Estimates, from a fitted model

For each compound: ML-estimated Young's modulus [gigapascals]; ML-estimated formation enthalpy [eV/atom]
Ti6GaSiN4 | 307 -1.5
VC0.528N0.352 | 417 -0.8
Al0.93B1.25S0.75 | 180 -0.51
O2IrC | 94 -0.78
ErCoSb (erbium cobalt antimonide) | 132 -0.73
Sr2DyCoI6 (strontium dysprosium cobalt iodide) | 25.3 -1.5
Mg0.96Al0.04B2 (magnesium aluminum boride) | 269 -0.23
BaV2W0.8Mo0.2O8 | 94 -2.6
P63/mmc Rh4InBi3 | 127 -0.27
Ti0.97Nb0.03B2 (titanium niobium boride) | 576 -1.1
Yb0.0534Ho0.6136Sm0.667Lu0.667Si2O7 | 174 -3.6
Sc-Pt-Rh compound Sc4Pt5Rh9 | 266 -0.72
Ti0.88Ru0.12C (titanium ruthenium carbide) | 449 -0.9
CuLi2O8Si3 | 97 -2.7
Ca4H13N2P | 61 -0.55
Ti0.5V0.5C | 481 -0.77
Ta0.2P0.8 (tantalum phosphide) | 188 -0.47
Ce3ZrS8 (cerium zirconium sulfide) | 92 -2.1
Ta0.33Mn0.1005Al0.335Fe0.2345 | 249 -0.31
B3.97CSi0.03 | 448 -0.11
orthorhombic Li-Al compound Li2.19Al0.81 (#63) | 38.7 -0.11
Ho2LuO7V | 182 -3.5
Cr2RuC (chromium ruthenium carbide) | 346 -0.13
Al0.29Pt3.71 | 183 -0.14